Surrogate-model predictions for materials that may not exist (not calculations):

According to ML-r2SCAN meta-GGA, Nb3In4Ni12Mo3Au10 in Pmm2 has a shear modulus G of 45.8 GPa.

At the ML-r2SCAN meta-GGA level, TlOsOCl4 in C2/m, no. 12 shows a shear modulus G of 14.3 GPa.

At the ML-r2SCAN meta-GGA level, BeSe in Pnma, no. 62 shows a shear modulus G of 42.0 GPa.

According to ML-r2SCAN+U, BaMg3O4 in Pm-3n, no. 223 has a shear modulus G of 70 GPa.

At the ML-r2SCAN meta-GGA level, Mg2Pt6B in R-3m, no. 166 shows a shear modulus G of 61 GPa.

According to ML-r2SCAN+rVV10, TaIrGe in F-43m, no. 216 has a shear modulus G of 90 GPa.

According to ML-r2SCAN+rVV10, BaCuSi in P213, no. 198 has a shear modulus G of 25.5 GPa.

At the ML-r2SCAN meta-GGA level, Pt2MnB2 in P4/mbm, no. 127 shows a shear modulus G of 73 GPa.